Estimated by a model fitted to DFT

| formula | theory | remark | work of separation W_sep [J/m²] |
|---|---|---|---|
| film of HfSi₂ (021) on RbHoS₂ (10-14) | surrogate r2SCAN+rVV10 | this method failed a lab check: work of separation | 0.7 |